Estimated by a model fitted to DFT

Q: What does surrogate HSE06 give for Li on Hf's site next to interstitial F in monoclinic HfO2?
A: The binding energy for Li_Hf(-3) + F_i(-1) → Li_Hf–F_i(-4) is -0.07 eV.